Surrogate-model predictions

Compound, Functional, Remark, Work of separation W_sep [J/m2]
Cr(110)/LaOBr(001) interface, ML-predicted r²SCAN+rVV10, this method failed a lab check: work of separation, 0.59
ScB2(11-20)/NbB2(11-20) interface, ML-predicted r²SCAN+rVV10, -, 3.49
MoN(11-20)/AgAlS2(103) interface, ML-predicted r²SCAN+rVV10, this method failed a lab check: work of separation, 1.87
InN(10-10)/RbTmS2(0001) interface, ML-predicted r²SCAN+rVV10, -, 0.38